Estimates, from a fitted model

# ML-estimated band gap E_g [eV]; ML-estimated linear thermal expansion coefficient [10⁻⁶/K]
Rb2Hg3Br8 3.1, 35
Sc0.52Yb1.48Si2O7 (No. 12) 4.1, 4.3
Ti0.268Ir0.402S2 1.0, 11
Sn1.03Te0.98Se0.02 0.22, 19
NiSiF6 6.0, 19
ErCdCuTe3 1.1, 12
Hg2P1.96As0.04H4O9 4.1, 17
CaBrI 6.0, 27
Tl2Hg2.1Cd0.9S4 2.0, 18
Eu0.1Gd0.9AlO3 6.2, 7.9
TlGa4H9C6 2.8, 22
Rb2Ba3S4 3.6, 20
In0.8Ga0.2CuSe2 1.1, 9
Ga1.6Sb0.4Se0.3 0.67, 14
CoS3Br3O2 2.4, 24
Co2GeO3 (No. 9) 2.5, 11
Rb4Bi2S5 1.9, 27
FePd2(CO)6 3.0, 10
Sr3GeS (No. 62) 0.9, 16
EuCu2SiO4 2.3, 10
Mn0.6Zn0.4GeN2 2.6, 5.2
YbMn1.98Cd0.02Sb2 0.39, 14
CuS4SnYb (No. 227) 1.3, 10
KSbAs2Se6 1.5, 22
Ga7Sb3As4 (No. 216) 0.76, 6.4
Rb2NaMg2H5C4O14 6.6, 23
MgPrAgS3 2.4, 14
GaAgHg2S4 1.4, 4.8
NbAg3S4 2.4, 14
K2Cd3(B4O7)4 4.5, 11
Ba2Si0.03Ge0.97Bi4S10 1.6, 15
Cs0.94Ni0.06MnAs 0.79, 23